Surrogate-model predictions

Calculations on P on Hf's site next to Zr on Hf's site in monoclinic HfO2 (P21/c) with ML-hybrid DFT (HSE06) yield a pairing energy for Fermi level at the host's own trapped hole's level (> 0 is attractive) of 0.07 eV.